ML estimates for known or invented materials (not calculations):

With ML-r²SCAN, we obtain for orthorhombic PrIrSi₂ [Cmcm, No. 63] a reflectance at 650 nm of 50.6 %.

Calculations on Ba3Al2Ag5GeRu2 [P-3m1] with ML-r²SCAN yield a reflectance at 650 nm of 51.0 %.

With ML-r²SCAN, we obtain for ZrRuSb2 [P4/nmm] a reflectance at 650 nm of 58.4 %.

With ML-r²SCAN, we obtain for rhombohedral Ca₄AgAl₃ [R3̄m, No. 166] a reflectance at 650 nm of 54.4 %.

With ML-r²SCAN, we obtain for Mg6AlPd2Pt2 [Amm2] a reflectance at 650 nm of 72.2 %.

Calculations on tetragonal Si₄La₂Bi₃O₂ [I4/mmm, No. 139] with ML-r2SCAN+rVV10 yield a reflectance at 650 nm of 44.9 %.

With ML-r²SCAN, we obtain for HfRh4Zn2Ga [P4/mmm] a reflectance at 650 nm of 50.0 %.

With ML-r²SCAN, we obtain for hexagonal ScCu₃B₄ [P6₃/m, No. 176] a reflectance at 650 nm of 51.6 %.

With ML-r²SCAN, we obtain for beta-tantalum heminitride a reflectance at 650 nm of 50.9 %.

Calculations on tetragonal ZrPt₂Ag [I4/mmm, No. 139] with ML-r²SCAN yield a reflectance at 650 nm of 53.3 %.

Calculations on tetragonal La₃Al₂S₂ [I4₁md, No. 109] with ML-r2SCAN+rVV10 yield a reflectance at 650 nm of 44.8 %.

With ML-r²SCAN, we obtain for rhombohedral CaPtMg₂Ga₄ [R3̄m, No. 166] a reflectance at 650 nm of 60.7 %.

Calculations on LaRh2Ga3 [Cmcm] with ML-r²SCAN yield a reflectance at 650 nm of 57.4 %.

With ML-r²SCAN, we obtain for trigonal Th₃Au₃Pb₄ [P31m, No. 157] a reflectance at 650 nm of 55.9 %.

With ML-r²SCAN, we obtain for cubic Si₆MoSn [Pm3̄, No. 200] a reflectance at 650 nm of 51.5 %.

Calculations on TaGa2Ni6Ir4W3 [Cc] with ML-r²SCAN yield a reflectance at 650 nm of 56.9 %.

With ML-r2SCAN+rVV10, we obtain for tetragonal Sr₄InP₄ [P4₂/nmc, No. 137] a reflectance at 650 nm of 21.4 %.

Calculations on Au2BiFe2 [Cmcm] with ML-r²SCAN yield a reflectance at 650 nm of 62.4 %.

Calculations on tetragonal Li₂LuTa₄Ti₂C₆ [P4̄m2, No. 115] with ML-r²SCAN yield a reflectance at 650 nm of 46.5 %.

With ML-r²SCAN, we obtain for orthorhombic La₆GaSb₅ [Immm, No. 71] a reflectance at 650 nm of 36.7 %.

Calculations on tetragonal Y₅Sc₈Pd₅PtAu [P4/mmm, No. 123] with ML-r²SCAN yield a reflectance at 650 nm of 56.0 %.

With ML-r²SCAN, we obtain for cubic Gd₃GaN [Pm3̄m, No. 221] a reflectance at 650 nm of 53.7 %.

With ML-r²SCAN, we obtain for orthorhombic TbGaGe₂ [Immm, No. 71] a reflectance at 650 nm of 61.7 %.

With ML-r²SCAN, we obtain for trigonal Ti₃Ni₂Si [P3m1, No. 156] a reflectance at 650 nm of 50.4 %.

Calculations on Mg2Pd2Ga [Immm] with ML-r²SCAN yield a reflectance at 650 nm of 65.4 %.

With ML-r²SCAN, we obtain for tetragonal Mg₂Zr₆Si₄MoW₂ [I4̄2d, No. 122] a reflectance at 650 nm of 52.9 %.

Calculations on tetragonal La₅Pd₂Sn [I4/mcm, No. 140] with ML-r²SCAN yield a reflectance at 650 nm of 57.6 %.

With ML-r²SCAN, we obtain for CaMg2Zr24Sc9 [Fm-3m] a reflectance at 650 nm of 59.0 %.

Calculations on monoclinic AgCu₃S₈ [C2/m, No. 12] with ML-r2SCAN+rVV10 yield a reflectance at 650 nm of 25.9 %.

Calculations on monoclinic Ni₃CuSi₄ [Pm, No. 6] with ML-r²SCAN yield a reflectance at 650 nm of 50.7 %.

Calculations on trigonal Sc₃V₃Bi₄Te₅ [P3̄m1, No. 164] with ML-r²SCAN yield a reflectance at 650 nm of 42.2 %.

With ML-r²SCAN, we obtain for Zr4CN [Pbcn] a reflectance at 650 nm of 46.4 %.